AlGePSr₂ (No. 11), Ni_{Al} defect by ML-hybrid DFT (HSE06) (remark: further charges may be stable) -> acceptor level (0/-) above E_v 0.25 eV
FLaO (No. 129), O_{F} defect by ML-r2SCAN with HSE06 band edges (remark: further charges may be stable) -> acceptor level (0/-) above E_v 1.24 eV
S₃SbSc (No. 62), V_{S} defect by ML-hybrid DFT (HSE06) (remark: further charges may be stable) -> acceptor level (0/-) above E_v 1.61 eV
AlS₅ScZn₂ (No. 156), V_{S} defect by ML-r2SCAN with HSE06 band edges (remark: further charges may be stable) -> acceptor level (0/-) above E_v 2.19 eV
Ga₄InSb₅ (No. 160), Cr_{In} defect by ML-r2SCAN with HSE06 band edges (remark: further charges may be stable) -> acceptor level (0/-) above E_v 0.26 eV
LaO₃Sc (No. 62), Mn_{Sc} defect by ML-r2SCAN with HSE06 band edges (remark: further charges may be stable) -> acceptor level (0/-) above E_v 3.23 eV
BaSbO2Cl (Cmcm), Sn on Sb's site by ML-DD-RSH-CAM (remark: further charges may be stable) -> acceptor level (0/-) above E_v 2.13 eV
P₂S₆Zn₂ (No. 12), As_{S} defect by ML-r2SCAN+rVV10 with HSE06 band edges (remark: further charges may be stable) -> acceptor level (0/-) above E_v 1.25 eV
SnSr₂ (No. 62), Li_{Sr} defect by ML-hybrid DFT (HSE06) (remark: further charges may be stable) -> acceptor level (0/-) above E_v 0.00 eV
BaO₃Ti (No. 160), K_{Ba} defect by ML-DD-RSH-CAM (remark: further charges may be stable) -> acceptor level (0/-) above E_v 1.09 eV
BeZnGe2As4 (I-4), Li on Zn's site by ML-r2SCAN with HSE06 band edges (remark: further charges may be stable) -> acceptor level (0/-) above E_v 0.02 eV
CdCu₂S₂SiTe₂ (No. 42), N_{S} defect by ML-hybrid DFT (HSE06) (remark: further charges may be stable) -> acceptor level (0/-) above E_v 0.09 eV